Machine-learned estimates follow: all values approximate what the named method would give, and none is a calculation or measurement. Some random noise has been added.

The estimated HSE06 functional places the binding energy for neutral defects (positive if bound) for the Ga–Ag complex (Ga$_{Si}$–Ag$_{Si}$) in Si (elemental silicon) at 0.6 eV.
Question: For a vacancy with two Ga and two Be on neighbouring lattice sites in diamond-cubic Ge (remark: all defects neutral), what is the overall binding energy in estimated HSE06? Answer: 2.3 eV.
The estimated HSE06 data give the binding energy of the added interstitial for a vacant site bordered by one C in substitutional positions in Ge with one zirconium atom in an interstitial position attached (remark: all defects neutral) as about 4.74 eV.
In estimated HSE06, the binding energy (positive if they attract) (between neutral defects) associated with a silver interstitial defect complexed with a zirconium interstitial defect in zincblende SiGe (F-43m, an ordered alloy) is 0.9 eV.
Note on interstitial sodium bound to a vacancy with two Sb on neighbouring lattice sites in diamond cubic Si: interstitial trapping energy (energy before capture minus energy after, neutral charge states throughout) with estimated HSE06 is about 2.09 eV.
Estimated HSE06 predicts the trap binding energy (last interstitial only, all species neutral, positive if trapped) for the complex formed when the Cr_i defect joins a vacancy whose nearest neighbours include one P in diamond-cubic germanium (Fd-3m) to be 3.8 eV.
Estimated HSE06 puts the binding energy of the complex (positive = bound) for neutral pair from neutral constituents for the Pt_{Ge}–Na_{i} center in diamond-cubic germanium at 0.74 eV.
If estimated HSE06 is used for the Nb-Na pair (Nb_Ge–Na_Si) in zincblende Si₀.₅Ge₀.₅ (atomically ordered alloy), the resulting binding energy (positive if they attract) (between neutral defects) is 2.96 eV.
For the binding energy E_b (isolated defects minus complex) for neutral pair from neutral constituents of a pair made of C at an interstitial site and Sb on a lattice site (C(i)–Sb(Si)) in diamond cubic Si (Fd-3m, cubic), estimated HSE06 yields 0.71 eV.
We report the estimated HSE06 binding energy of the added interstitial for interstitial zinc added to the vacancy-centred TeV cluster in diamond-cubic Ge (Fd-3m) (remark: all defects neutral) as about 4.1 eV.
Entry for Se on Si's site next to interstitial Hf in diamond cubic Si (Fd-3m): estimated HSE06 binding energy of the complex (neutral pair from neutral constituents, isolated defects minus complex) = 1.0 eV.
If estimated HSE06 is used for vanadium on Ge's site next to interstitial Na in zinc-blende SiGe (F-43m, an ordered alloy), the resulting binding energy (isolated defects minus complex) for neutral pair from neutral constituents is about 1.29 eV.
Estimated HSE06 capture energy (drop in energy on adding one neutral interstitial to the neutral cluster) for the complex formed when the W_i defect joins the vacancy-centred B2V cluster in diamond-cubic Ge (Fd-3m, cubic): 4.65 eV.
Next is a vacancy decorated with one Ga and one S on adjacent substitutional sites in diamond-cubic germanium (Fd-3m, no. 227), where estimated HSE06 puts the vacancy-dopant cluster binding energy (amount by which the neutral cluster lies below all its isolated neutral parts) at 2.8 eV.
For Be on Si's site next to Ni on Ge's site in zinc-blende SiGe (F-43m, an ordered alloy), the estimated HSE06 binding energy for neutral defects (energy cost of separating the pair) is about 0.41 eV.
Applied to an interstitial F atom next to an interstitial Pd atom in zinc-blende SiGe (No. 216, ordered alloy phase), estimated HSE06 gives the binding energy for neutral pair from neutral constituents (energy cost of separating the pair) as 0.9 eV.
If you need the interstitial trapping energy for Si containing one vanadium atom in an interstitial position attached to a cluster of one Ga substituted next to a vacancy (remark: all defects neutral), estimated HSE06 gives 2.7 eV.
Estimated HSE06 puts the full dissociation energy (cost of separating the cluster into a vacancy and individual dopants, all neutral) for a vacant site bordered by two In and two Zn in substitutional positions in diamond-cubic Ge at 4.2 eV.
